Approximate values from a learned model for known or invented materials (not calculations):

Calculations on Hf3TiSi2C2 (P4/mbm) with ML-r2SCAN yield a volume-normalised absorption cross-section of a small spherical particle in water over 400–700 nm of 13.1 μm²/μm³.

Calculations on Sr2MgPt2Sn3 (Cm) with ML-r2SCAN yield a volume-normalised absorption cross-section of a small spherical particle in water over 400–700 nm of 17.4 μm²/μm³.

With ML-r2SCAN, we obtain for ScPd4Au4 (I4/mmm) a volume-normalised absorption cross-section of a small spherical particle in water over 400–700 nm of 15.4 μm²/μm³.

With ML-r2SCAN, we obtain for La2Ni2Sc (Immm) a volume-normalised absorption cross-section of a small spherical particle in water over 400–700 nm of 14.6 μm²/μm³.

With ML-r2SCAN, we obtain for YAgZnIn (F-43m) a volume-normalised absorption cross-section of a small spherical particle in water over 400–700 nm of 14.3 μm²/μm³.

Calculations on Sc3VSi3Mo2Ir2 (R3) with ML-r2SCAN yield a volume-normalised absorption cross-section of a small spherical particle in water over 400–700 nm of 10.6 μm²/μm³.

With ML-r2SCAN, we obtain for Ca3Mg5Cu6Ni10 (Immm) a volume-normalised absorption cross-section of a small spherical particle in water over 400–700 nm of 20.1 μm²/μm³.

Calculations on CaZr2Al2Zn (P21) with ML-r2SCAN yield a volume-normalised absorption cross-section of a small spherical particle in water over 400–700 nm of 16.6 μm²/μm³.

With ML-r2SCAN+rVV10, we obtain for Sn2Y2Bi2S (I4/mmm) a volume-normalised absorption cross-section of a small spherical particle in water over 400–700 nm of 17.1 μm²/μm³.

With ML-r2SCAN, we obtain for Sc6V6Si4C3 (I4mm) a volume-normalised absorption cross-section of a small spherical particle in water over 400–700 nm of 14.8 μm²/μm³.

Calculations on Pd4OSb (C2/m) with ML-r2SCAN yield a volume-normalised absorption cross-section of a small spherical particle in water over 400–700 nm of 19.2 μm²/μm³.

With ML-r2SCAN, we obtain for BaAu11Cu (Pmm2) a volume-normalised absorption cross-section of a small spherical particle in water over 400–700 nm of 25.8 μm²/μm³.